Surrogate-model predictions for known or invented materials

When Be2Sc2Ge4O13 [P21] is calculated with ML-r2SCAN+U, the bulk elastic modulus is 138 GPa.
When Ba3Zn10Ga15Pt15Au2 [P42/mmc] is calculated with ML-r2SCAN meta-GGA, the bulk elastic modulus is 116 GPa.
When Pd$_3$Si$_5$P$_6$ [I$\bar{4}$3m] is calculated with ML-r2SCAN+rVV10, the bulk elastic modulus is 119 GPa.
We ran ML-r2SCAN meta-GGA on Zr$_5$BGe$_3$ [P6$_2$22] and found that its bulk elastic modulus is 137 GPa.